Rough figures, taken from calculations and perturbed at random.

At the approximate HSE06 level, the E<sub>bind</sub> for neutral defects (positive if bound) for a complex of a substitutional zinc impurity at the gallium site and a gallium antisite on the antimony site (ZnGa–GaSb) in gallium antimonide (remark: Ga_Sb(0) may not be converged) is -0.12 eV.
The approximate HSE06 data give the E<sub>bind</sub> for neutral defects (positive if bound) for a complex of a substitutional calcium impurity at the zirconium site and a substitutional carbon impurity at the oxygen site (CaZr–CO) in monoclinic zirconia (P2<sub>1</sub>/c) (remark: the host may rearrange around Ca_Zr(0)) as 4.6 eV.
Turning to a complex of a substitutional fluorine impurity at the oxygen site and a substitutional carbon impurity at the oxygen site (FO–CO) in ferroelectric orthorhombic hafnium oxide, the approximate r²SCAN lowest calculated energy vs. the NN pair (charge -1, separation 4.12 Å) amounts to about 0.02 eV.
For oxygen-vacancy-assisted migration of oxygen-site chlorine in magnesium oxide (+3 charge state), the E<sub>m</sub> (3D) at the approximate r²SCAN level of theory is about 2.40 eV.
For largely disordered PbZn deposited on alumina, with 4.5 interfacial O atoms per nm² (remark: a learned potential made the glass; doubtful), we find the approximate r2SCAN with HSE06 band edges hole injection barrier to be about 3.3 eV.
If you need the upper-bound estimate of the three-dimensional migration energy barrier for migration of the nitrogen interstitial in anatase titanium dioxide (-1 charge state), approximate r²SCAN gives 2.13 eV.
We report the approximate r2SCAN+rVV10 with HSE06 band edges conduction band offset E<sub>c</sub>(YOF) − E<sub>c</sub>(CuAlSe<sub>2</sub>) for yttrium oxyfluoride (0001) deposited on copper aluminum diselenide (101) as about 1.28 eV.
Property: E<sub>bind</sub> for Fermi level in the middle of the gap (positive if bound); system: a complex of a substitutional gallium impurity at the cadmium site and a substitutional silver impurity at the cadmium site (GaCd–AgCd) in cadmium telluride; approximate HSE06 value: 0.68 eV.
As for a complex of a substitutional silicon impurity at the gallium site and a substitutional arsenic impurity at the nitrogen site (SiGa–AsN) in gallium nitride, the lowest calculated energy vs. the NN pair (charge +1, separation 3.74 Å) with approximate r²SCAN comes out at about -0.18 eV.
Result for a complex of a zinc vacancy defect and a substitutional tin impurity at the zinc site (VZn–SnZn) in zinc oxide, approximate HSE06 level, E<sub>bind</sub> for neutral defects (positive if bound): 5.47 eV.
